Compound & Space group & Case & Functional & Heat of solution from its element [eV] \\
\hline
hexagonal hafnium & P6_3/mmc, #194 & isolated Ti solute atom & ML-r²SCAN & 0.21 \\